Calculated results with some random noise added

Crystal; Symmetry; Case; Method; Remark; Result
monoclinic HfO2; P21/c; Ca on Hf's site next to Sr on Hf's site; approximate HSE; "the host may rearrange around Ca_Hf–Sr_Hf(0); the host may rearrange around Ca_Hf(0); the host may rearrange around Sr_Hf(0)"; association energy (neutral pair from neutral constituents, isolated defects minus complex) 0.02 eV
α-Al2O3; -; Mg_{Al}-Zr_{Al} associate; approximate HSE; -; (0/+) CTL below the CBM 7.73 eV